MgNiCo3O8 (space group R-3m, No. 166)
functional: ML-r2SCAN+U shifted to the HSE06 gap
direct absorption at 589 nm: 1.1 per μm